Approximate values from a learned model for possibly hypothetical materials:

Calculations on C4H7NO6P2S2 (P-1) with ML-r2SCAN+rVV10 yield a hole mass of 7.1 m_e.